Approximate values from a learned model for possibly hypothetical materials.

crystal  symmetry  system  method  remark  ionization potential (IP) [eV]
BiSb3O6(100) slab  P-1  from the bulk band edges  ML-DFT-HSE06  -  5.71
Rb2BeTe2  Ibam  (211) surface, from the bulk band edges  ML-r2SCAN+rVV10  -  3.86
LiPbHoSe3  Pnma  (111) surface, from the bulk band edges  ML-DFT-HSE06  4f levels left out  5.41
Na3Mg2SbO6(100) slab  C2/m  from the bulk band edges  ML-DFT-HSE06  -  5.95
CdMn2I6(2-1-12) slab  P-31m  from the bulk band edges  ML-DFT-HSE06  -  6.71
MgAl2SiN4  Pnma  (121) surface, from the bulk band edges  ML-r2SCAN+rVV10  -  6.10
MgInCrO4(110) slab  Imma  from the bulk band edges  ML-r2SCAN+U  -  5.36
KSmW2O8(110) slab  C2/m  from the bulk band edges  ML-DFT-HSE06  4f levels left out  7.27
Ge3O3N2(010) slab  Cmc21  from the bulk band edges  ML-DFT-r2SCAN  -  8.11
CaHfGeO5  C2/c  (100) surface, from the bulk band edges  ML-DFT-HSE06  -  8.04
MgCoCrO4(010) slab  Imma  from the bulk band edges  ML-DFT-HSE06  -  6.35
Al2SiO5  Pbam  (101) surface, from the bulk band edges  ML-DFT-r2SCAN  -  7.96
Ni2Se3O8(001) slab  C2/c  from the bulk band edges  ML-r2SCAN+U  -  6.41
Mg17Mn3V5O25  Cm  (51-2) surface, from the bulk band edges  ML-DFT-r2SCAN  -  2.56
NiFeP2O7(011) slab  P21/c  from the bulk band edges  ML-DFT-HSE06  -  6.56
Sb2H3Rh3Se2S7(10-17) slab  R-3m  from the bulk band edges  ML-r2SCAN+rVV10  -  5.37
Sn4Bi3As3Se15  P-1  (-431) surface, from the bulk band edges  ML-DFT-HSE06  -  5.27
LaGaSe2  C2  (100) surface, from the bulk band edges  ML-DFT-HSE06  -  4.77
BaCaSnSe4(110) slab  Ama2  from the bulk band edges  ML-DFT-HSE06  -  6.57
CaB2O4(001) slab  C2/m  from the bulk band edges  ML-DFT-HSE06  -  7.46
Er6CuAgGe2S14(11-20) slab  P63  from the bulk band edges  ML-DFT-HSE06  4f levels left out  5.36
TiTaO4(201) slab  C2  from the bulk band edges  ML-r2SCAN+U  -  5.22
Mg(OH)F  P-3m1  (0001) surface, from the bulk band edges  ML-DFT-HSE06  -  8.20
RbCrP2O7(100) slab  P21/c  from the bulk band edges  ML-DFT-HSE06  -  7.95